Estimated by a model fitted to DFT

compound  symmetry  case  method  remark  result
hexagonal La2O3  P-3m1  B on La's site next to Zr on La's site  estimated HSE06  -  binding energy E_b ((B_La-Zr_La)^-3 formed from B_La^-2 + Zr_La^-1, positive = bound) 0.59 eV
cassiterite (O2Sn)  -  pair made of the Sn self-interstitial and interstitial Cu  ML-predicted HSE06  shallow levels aren't counted  charge-state transition level (+3/+2) referenced to the VBM 2.38 eV
zinc-blende GaSb  -  Ga-vacancy-assisted migration of Ga-site Na, 1+ charge state  ML-predicted r2SCAN  -  migration barrier 1.64 eV
GaInO4Zn  No. 10  pair made of Ga-site Nb and Zn-site Li, alloy with ordered site occupancy  ML-HSE06  -  binding energy E_b ((Li_Zn-Nb_Ga)^+1 formed from Li_Zn^-1 + Nb_Ga^+2, positive = bound) 0.88 eV
bixbyite In2O3  -  pair made of In-site W and In-site W  ML-HSE06  shallow levels aren't counted  charge-state transition level (+6/+5) referenced to the VBM 1.84 eV
monoclinic HfO2  -  pair made of an O vacancy and Hf-site Na  estimated HSE06  -  binding energy E_b ((Na_Hf-V_O)^-1 formed from Na_Hf^-3 + V_O^+2, positive = bound) 2.48 eV
zinc-blende Si0.5Ge0.5  -  pair made of interstitial C and a Si vacancy, alloy with ordered site occupancy  ML-predicted HSE06  -  binding energy E_b ((V_Si-C_i)^0 formed from V_Si^0 + C_i^0, positive = bound) 2.43 eV
ordered zinc-blende In0.5Ga0.5As  -  Ti hopping between interstitial positions, 3+ charge state  ML-estimated r2SCAN  -  migration barrier 1.23 eV
c-Si  -  pair made of a substitutional Zn impurity and a substitutional Au impurity  ML-predicted HSE06  shallow levels aren't counted  charge-state transition level (0/−1) referenced to the VBM 0.38 eV
β-Ga2O3  C2/m  Ca on Ga's site next to I on O's site  ML-estimated HSE06  shallow levels aren't counted  charge-state transition level (+4/+2) referenced to the VBM 0.74 eV
wurtzite GaN  -  pair made of interstitial vanadium and Ga-site B  surrogate HSE06  -  binding energy E_b ((B_Ga-vanadium_i)^+1 formed from B_Ga^0 + vanadium_i^+1, positive = bound) 1.41 eV
2H-MoS2  -  pair made of Mo-site Sn and S-site N  ML-estimated HSE06  -  binding energy E_b (E_F at midgap, positive = bound) -0.02 eV
Ge  Fd-3m  P migration by the vacancy mechanism, diamond-cubic, on Ge's site, paired with a vacancy of Ge, charge 0  estimated r2SCAN  -  migration barrier 1.37 eV
zircon-type HfO4Si  -  O-vacancy-assisted migration of O-site Se, neutral charge state  ML-HSE06  -  migration barrier 4.31 eV
wurtzite ZnO  P63mc  P on Zn's site next to interstitial Co  estimated HSE06  -  binding energy E_b (E_F at midgap, positive = bound) -1.22 eV
cubic Sc2O3  Ia-3  C on O's site next to interstitial Be  surrogate HSE06  shallow levels aren't counted  charge-state transition level (+8/+6) referenced to the VBM 1.79 eV
α-OSn  No. 129  pair made of interstitial H and Sn-site Ti  ML-estimated HSE06  -  binding energy E_b ((Ti_Sn-H_i)^+1 formed from Ti_Sn^0 + H_i^+1, positive = bound) 0.13 eV
w-AlN  -  pair made of Al-site Nb and Al-site Fe  ML-estimated HSE06  -  binding energy E_b ((Fe_Al-Nb_Al)^-1 formed from Fe_Al^-1 + Nb_Al^0, positive = bound) 0.53 eV
4H-CSi  -  pair made of C-site N and Si-site Bi  ML-predicted HSE06  -  binding energy E_b (neutral pair from neutral constituents, positive = bound) 2.27 eV
wurtzite BeO  -  Au hopping between interstitial positions, 1- charge state  ML-HSE06  -  migration barrier 0.96 eV
alpha-quartz SiO2  P3221  interstitial Cu next to interstitial H  surrogate HSE06  -  binding energy E_b ((Cu_i-H_i)^+3 formed from Cu_i^+2 + H_i^+1, positive = bound) -1.79 eV
monoclinic O2Zr  -  Zr-vacancy-assisted migration of Zr-site B, 5- charge state  estimated r2SCAN  -  migration barrier 2.24 eV
C  Fd-3m  Ge on C's site next to Pt on C's site  ML-estimated HSE06  shallow levels aren't counted  charge-state transition level (0/−1) referenced to the VBM 3.18 eV
rutile GeO2  No. 136  pair made of interstitial Cu and Ge-site Sb  ML-HSE06  -  binding energy E_b ((Sb_Ge-Cu_i)^+1 formed from Sb_Ge^+1 + Cu_i^0, positive = bound) 0.21 eV
corundum (Al2O3)  -  pair made of O-site Se and Al-site La  ML-estimated HSE06  -  binding energy E_b ((La_Al-Se_O)^+4 formed from La_Al^+1 + Se_O^+3, positive = bound) 1.12 eV
zinc-blende InP  No. 216  pair made of interstitial Na and In-site Cd  ML-HSE06  -  binding energy E_b ((Cd_In-Na_i)^0 formed from Cd_In^-1 + Na_i^+1, positive = bound) 0.43 eV
NiSi  Pnma  Ru migration by the vacancy mechanism, orthorhombic, on Si's site, paired with a vacancy of Si  surrogate r2SCAN  -  migration barrier 1.72 eV
rhombohedral LaAlO3  R-3c  C on Al's site next to Zn on Al's site  surrogate HSE06  -  binding energy E_b (neutral pair from neutral constituents, positive = bound) 4.68 eV
CaF2  Fm-3m  Pd migration by the interstitial mechanism, fluorite-type, charge +2  ML-predicted r2SCAN  -  migration barrier 2.18 eV
2H-WS2  P63/mmc  Ba on W's site next to interstitial Li  ML-predicted HSE06  -  binding energy E_b (E_F at the CBM, positive = bound) 1.06 eV
rock-salt MgO  -  O-vacancy-assisted migration of O-site P, 1+ charge state  ML-predicted r2SCAN  -  migration barrier 3.07 eV
β-N4Si3  No. 176  pair made of a Si antisite on the N site and Si-site Cd  ML-estimated HSE06  shallow levels aren't counted  charge-state transition level (0/−1) referenced to the VBM 2.82 eV